Estimates, from a fitted model

# ML-estimated melting temperature T_m [kelvins]; ML-estimated bulk modulus [GPa]
Dy₂FeAl₄Ge₁.₄Si₀.₆ = 1400 94
Mg-V compound Mg₃V = 1200 55
CuSbV₂Se₆ = 990 40.7
V₃Si₂Bi₂Sb = 1300 81
Lu-Pd compound Lu₃Pd₄ = 1600 117
Eu-Rh compound Eu₂Rh = 1000 35.4
Cs3BiBr6 = 870 11.4
NaPt2I5 (I4/mcm) = 750 18.5
KCaHI4 = 640 12.4
Ru₇C₃ (ruthenium carbide) = 1900 312
AsCl₂ = 330 10.2
Rb₃PrBr₆ (rubidium praseodymium bromide) (#225) = 1000 13.2
NiPdF₄ (nickel palladium fluoride) = 1200 100
Cu₄PbSe₃ (copper lead selenide) = 1000 53
NdCrSe₃ (neodymium chromium selenide) = 1700 85
PS₂ (#4) = 650 12.4
Na₃AlAs₂ (sodium aluminum arsenide) = 1100 29.3
Lu-Zn compound LuZn₁₂ = 1000 88
Ag₁₂As₄S₁₃ = 760 28.6
Li₂WSe₄ (lithium tungsten selenide) (#148) = 760 11.9
NaCdCl3 = 700 24.0
EuCo = 1100 38.3
Mo₂SO₇ = 720 31.7
Cs2Sn(SbS3)2 = 860 20.4